Estimates for ideal, clean interfaces

{"formula": "F-43m DyNiSb(100) on F-43m ZnTe(110)", "xc": "ML-estimated r2SCAN+rVV10", "work of separation [J/m²]": 1.11}
{"formula": "Fm-3m Al(100) on C2/m Ni3Sn4(20-1)", "xc": "ML-estimated r2SCAN+rVV10", "work of separation [J/m²]": 2.24}
{"formula": "rhombohedral PdCoO2(0001) deposited on cubic RuAl(111)", "xc": "ML-estimated r2SCAN+rVV10", "work of separation [J/m²]": 4.97}
{"formula": "hexagonal WC(11-20) deposited on tetragonal YB4(100)", "xc": "ML-estimated r2SCAN+rVV10", "work of separation [J/m²]": 2.79}
{"formula": "P42/mnm CoGa3(100) on P213 RhSi(110)", "xc": "ML-estimated r2SCAN+rVV10", "work of separation [J/m²]": 2.63}
{"formula": "Fm-3m Ni(111) on Fddd InOF(100)", "xc": "ML-estimated r2SCAN+rVV10", "remark": "this method failed a lab check: work of separation", "work of separation [J/m²]": 1.63}
{"formula": "film of Au(111) on Pb-terminated tetragonal perovskite-structured PbTiO3(100)", "xc": "ML-estimated r2SCAN+rVV10", "remark": "this method failed a lab check: a work of adhesion's change between two substrates", "work of separation [J/m²]": 0.73}
{"formula": "cubic NiMnSb(110) deposited on antiperovskite Ti3AlC(111)", "xc": "ML-estimated r2SCAN+rVV10", "work of separation [J/m²]": 3.19}